Surrogate-model predictions

Cu6EuS8 in #166
functional: ML-r²SCAN
predicted energy gap: 0.00 eV

BCo2Ga2Ta in #123
functional: ML-r²SCAN
predicted energy gap: 0.00 eV

C5Mo6Ta4 in #6
functional: ML-r²SCAN
predicted energy gap: 0.00 eV

Mo2TcV in #225
functional: ML-r²SCAN
predicted energy gap: 0.00 eV

Ag2AlC2InTe2 in #186
functional: ML-r²SCAN+rVV10
predicted energy gap: 0.00 eV

CuMgI4 in I-4
functional: ML-DFT-LDA
predicted energy gap: 0.00 eV

La9Zn4Ga9Cu7 in P63mc
functional: ML-r²SCAN
predicted energy gap: 0.00 eV

Co4Nb5Ni in #123
functional: ML-r²SCAN
predicted energy gap: 0.00 eV

ReRuW in #63
functional: ML-r²SCAN
predicted energy gap: 0.00 eV

Pd2US4 in I41/a
functional: ML-r²SCAN
predicted energy gap: 0.18 eV

Mg14VZn in P-6m2
functional: ML-r²SCAN
predicted energy gap: 0.00 eV

C2Nb3O4Sc3 in #164
functional: ML-r²SCAN
predicted energy gap: 0.00 eV

TlTeI3 in P21/c
functional: ML-r²SCAN+rVV10
predicted energy gap: 1.39 eV

NaPaRbSe3 in #11
functional: ML-r²SCAN+rVV10
predicted energy gap: 0.81 eV

Ag18Bi3Ga2Mg in #123
functional: ML-r²SCAN
predicted energy gap: 0.00 eV

MnN3Sc2 in #62
functional: ML-r²SCAN+rVV10
predicted energy gap: 0.00 eV

GeLa4S3 in #139
functional: ML-r²SCAN
predicted energy gap: 0.00 eV

As6Be2GeSnZn in #82
functional: ML-r²SCAN
predicted energy gap: 0.48 eV

Ca2GaNPt in #123
functional: ML-r²SCAN
predicted energy gap: 0.00 eV

BiHf2Ir2PtSb2Sc in #44
functional: ML-r²SCAN
predicted energy gap: 0.82 eV

Ti2MoP2 in P4/mbm
functional: ML-r²SCAN
predicted energy gap: 0.00 eV

NiAl3O in P4/nmm
functional: ML-r²SCAN
predicted energy gap: 0.00 eV

As4Ba3Mo2 in #216
functional: ML-r²SCAN
predicted energy gap: 0.00 eV

Ba2GeP2 in I-4m2
functional: ML-TASK
predicted energy gap: 0.71 eV

CNaO2Zr2 in #164
functional: ML-r²SCAN
predicted energy gap: 0.00 eV

Li3S4V in #121
functional: ML-r²SCAN+rVV10
predicted energy gap: 1.86 eV

BaMg8Zn5 in #82
functional: ML-r²SCAN
predicted energy gap: 0.00 eV

Al2Ba12Cu9Sb in #44
functional: ML-r²SCAN+rVV10
predicted energy gap: 0.00 eV

FeMo2Ti in #71
functional: ML-r²SCAN
predicted energy gap: 0.00 eV

In2OS3Sr in #54
functional: ML-r²SCAN
predicted energy gap: 2.30 eV

Ba5Sb8S17 in C2/c
functional: ML-r²SCAN+rVV10
predicted energy gap: 1.78 eV

Ge5Pd3Y2 in #72
functional: ML-OFR2
predicted energy gap: 0.00 eV